# Properties predicted by machine learning for materials that may not exist

With ML-DFT-r2SCAN, we obtain for Ge2PdTe (space group Pmc21) an interband ε2 (5 eV) of 7.83. With ML-DFT-r2SCAN, we obtain for AlCrRh6 (space group P4/mmm) an interband ε2 (5 eV) of 5.77. With ML-DFT-r2SCAN, we obtain for Cr3SbTe4 (space group P-43m) an interband ε2 (5 eV) of 7.98. Calculations on LaPt2SbSn (space group P4/nmm) with ML-DFT-r2SCAN yield an interband ε2 (5 eV) of 8.14. Calculations on B3Cu2Ir3Ru (space group Amm2) with ML-DFT-r2SCAN yield an interband ε2 (5 eV) of 9.9. With ML-DFT-r2SCAN, we obtain for Al8Au16Ca2Fe4Mn (space group I4/mmm) an interband ε2 (5 eV) of 5.54. Calculations on BaP2V2 (space group I4/mmm) with ML-DFT-r2SCAN yield an interband ε2 (5 eV) of 8.25. With ML-DFT-r2SCAN, we obtain for NbRh5Zn4 (space group P4/mmm) an interband ε2 (5 eV) of 7.62. Calculations on MgPdSr (space group P4/nmm) with ML-DFT-r2SCAN yield an interband ε2 (5 eV) of 2.47. With ML-DFT-r2SCAN, we obtain for Fe2Ag5Sn5Rh3 (space group F-43m) an interband ε2 (5 eV) of 7.20. With ML-DFT-r2SCAN, we obtain for NS3Y6Zr2 (space group C2/m) an interband ε2 (5 eV) of 5.77. Calculations on CuAuGa4 (space group P4/mmm) with ML-DFT-r2SCAN yield an interband ε2 (5 eV) of 4.12. With ML-DFT-r2SCAN, we obtain for CGa4Ge7Sn (space group R3) an interband ε2 (5 eV) of 11.0. With ML-DFT-r2SCAN, we obtain for Ge2In (space group C2/m) an interband ε2 (5 eV) of 7.01. With ML-DFT-r2SCAN, we obtain for Al18CuMn3 (space group P21/c) an interband ε2 (5 eV) of 7.74. Calculations on Ca2IrGe2 (space group P4/mbm) with ML-DFT-r2SCAN yield an interband ε2 (5 eV) of 7.39. Calculations on CuPd3Ti2 (space group P4mm) with ML-DFT-r2SCAN yield an interband ε2 (5 eV) of 9.6. Calculations on As3Hf2Pd (space group Pmmm) with ML-DFT-r2SCAN yield an interband ε2 (5 eV) of 10.4. Calculations on V2Cu3Au3 (space group P-421m) with ML-DFT-r2SCAN yield an interband ε2 (5 eV) of 7.16. Calculations on Ba2MnO6Sc (space group I4/mmm) with ML-r2SCAN+U yield an interband ε2 (5 eV) of 3.21. With ML-DFT-r2SCAN, we obtain for Zr2GaAl5 (space group Pbam) an interband ε2 (5 eV) of 13.4. With ML-DFT-r2SCAN, we obtain for BaCu3 (space group P63/mmc) an interband ε2 (5 eV) of 3.72. Calculations on Ge3Ni3Sn9Ti (space group P4/mmm) with ML-DFT-r2SCAN yield an interband ε2 (5 eV) of 7.03. Calculations on GaInNiRh (space group F-43m) with ML-DFT-r2SCAN yield an interband ε2 (5 eV) of 8.9. Calculations on Al3Ti2Zr7 (space group Ama2) with ML-DFT-r2SCAN yield an interband ε2 (5 eV) of 7.41. Calculations on Pt5Si3Sr (space group Cmcm) with ML-DFT-r2SCAN yield an interband ε2 (5 eV) of 6.38. With ML-DFT-r2SCAN, we obtain for AlAu2Sc3 (space group P4/mmm) an interband ε2 (5 eV) of 8.09. Calculations on SbScTi (space group P-62m) with ML-r2SCAN+rVV10 yield an interband ε2 (5 eV) of 8.9. With ML-DFT-r2SCAN, we obtain for Cu2SrZn3 (space group Cmcm) an interband ε2 (5 eV) of 4.47. Calculations on U2Si5ZnB2 (space group P4/mbm) with ML-DFT-r2SCAN yield an interband ε2 (5 eV) of 12.1. With ML-DFT-r2SCAN, we obtain for In2GaAg2Au9 (space group Imma) an interband ε2 (5 eV) of 4.45. Calculations on Ge2Nb3PdY3 (space group P-62m) with ML-DFT-r2SCAN yield an interband ε2 (5 eV) of 8.8.